Estimates from a network trained on simulations for materials that may not exist (not first-principles results)

- hexagonal MgMoN$_{2}$ (10$\bar{1}$2)/cubic SrTiO$_{3}$ (110) heterointerface: ML-r2SCAN+rVV10 with HSE06 band edges barrier height for holes going from MgMoN$_{2}$ to SrTiO$_{3}$ 3.04 eV
- In$_{0.375}$Ga$_{0.625}$As$_{0.4375}$Sb$_{0.5625}$/GaSb heterojunction, pseudomorphic on InAs(001): ML-HSE06 + SOC (remark: this method failed a lab check) barrier height for holes going from In$_{0.375}$Ga$_{0.625}$As$_{0.4375}$Sb$_{0.5625}$ to GaSb -0.19 eV
- Ca$_{2}$MgGeN (100) (space group P4/mmm): ML-DFT-r2SCAN E$_{vac}$ − E$_{F}$ 2.55 eV
- R-3m Cs2O(0001) on I4/mmm Sr4As2O(101): ML-r2SCAN+rVV10 with HSE06 band edges barrier height for holes going from Cs$_{2}$O to Sr$_{4}$As$_{2}$O -0.84 eV
- S in Co at 600 K: ML-DFT-r2SCAN intergranular segregation free energy -1.05 eV
- Sr$_{2}$Ca$_{3}$Ti$_{3}$O$_{13}$ (space group P6$_{3}$/m): ML-r2SCAN+U bulk modulus 95 GPa
- Ca$_{4}$YTe$_{5}$ (space group I4/mmm): ML-r2SCAN+rVV10, quasi-harmonic to first order average linear CTE at 300 K (r2SCAN) 13.7 ppm/K
- a-Si–Mg–O (26.7 at.% Si, 9.9 at.% Mg and 63.4 at.% O): ML-r2SCAN+rVV10 (remark: a learned potential made the glass) tensile modulus 76 GPa
- Mg$_{4}$NiO$_{4}$(OH)$_{2}$ (space group R$\bar{3}$m): ML-r2SCAN+U and HSE06 high-frequency relative permittivity 3.05
- a-Al–Ta–Si–O (13.1 at.% Al, 12.1 at.% Ta, 8.4 at.% Si and 66.5 at.% O): ML-DFT-HSE06 (remark: a learned potential made the glass) estimated E$_{g}$ including tail states 4.91 eV
- crystalline Ag on amorphous SiO2: ML-DFT-r2SCAN (remark: a learned potential made the glass) W$_{sep}$ (unrelaxed) 0.11 J m-2
- La$_{2}$PdMnSi$_{2}$ (space group P$\bar{6}$m2): ML-DFT-r2SCAN estimated VBM–CBM gap 0.00 eV
- film of cubic Pd (111) on tetragonal TlAlF$_{4}$ (001): ML-r2SCAN+rVV10 (remark: this method failed a lab check) ideal work of separation 0.55 J m-2
- Hg$_{2}$GeO$_{4}$ (space group Fddd), H interstitial: ML-DD-RSH-CAM (remark: further charges may be stable) donor level (+/0) above E$_{v}$ 3.27 eV
- TmLaO$_{2}$(O$_{2}$) (space group Cm): ML-DFT-r2SCAN CBM effective mass 1.67 m_e
- CuSnGa4 (space group P6/mmm): ML-DFT-r2SCAN Drude plasma frequency 8.58 eV